Values estimated by a neural network for real and hypothetical materials (not first-principles results).

* Zr (0001)–Al2O3 (100) (β-gallia structure) interface: ML-r2SCAN+rVV10 with HSE06 band edges electron barrier 1.83 eV
* Pb(111) on Na2O(111) (antifluorite structure): ML-r2SCAN+rVV10 with HSE06 band edges electron barrier 1.93 eV
* Tl (0001)–In2O3 (0001) (corundum structure) interface: ML-r2SCAN+rVV10 with HSE06 band edges electron barrier -0.26 eV
* Al (001)–SrO (001) (rock salt structure) interface: ML-r2SCAN+rVV10 with HSE06 band edges electron barrier 1.36 eV